Estimates, from a fitted model

For each compound: ML-estimated static permittivity; ML-estimated heat of formation [eV/atom]; ML-estimated band gap [eV]
TiEuSbO6 is 22.4 -2.8 3.28
HgCuV2O7 is 11.7 -1.8 2.07
CoAsO2I is 8.4 -1.0 2.66
Be2Ce2GeO7 is 13.0 -3.2 3.44
Bi0.07Y0.93VO4 is 11.9 -3.1 3.50
Co3Tb4P6O24 is 9.1 -2.9 3.98
MoHoO4Cl is 9.9 -2.7 3.28
MgCa3Se4 is 11.2 -2.1 3.78
Ag2SiSeO6 is 8.5 -1.3 2.86
ZnDy2O4 is 12.7 -3.3 4.51
InAl2Ca3P5 is 15.9 -1.0 1.74
Cr7HoBa3Rb6O27 is 9.3 -2.3 2.54
Mn2ScZr4P5O24 is 10.4 -3.1 4.16
Li1.7Ag0.3MoO4 is 7.6 -2.1 3.15
orthorhombic LiK2PO4 (#36) is 6.8 -2.6 6.77
Al10Sm12Ba8O41 is 17.5 -3.6 5.32
hexagonal Ca4Br6O (#186) is 8.6 -2.5 6.13
Au6Ta4CaBa4O24 is 17.5 -2.1 2.35
Ga0.02Nd0.98LuO3 is 23.1 -3.8 5.49
Na0.9Ag1.1MoO4 is 8.3 -1.6 3.36
Ta2PrCsO7 is 51 -3.2 3.79
Ga6InSbO13 is 12.1 -2.1 4.30
CsMg0.18W1.82O6 is 21.6 -2.3 3.41
Zr3Cr2Pb3O12 is 44.8 -2.6 2.28
BiMn2TaO6 is 43.6 -2.2 2.17
Na4ZnP2 is 9.3 -0.50 1.67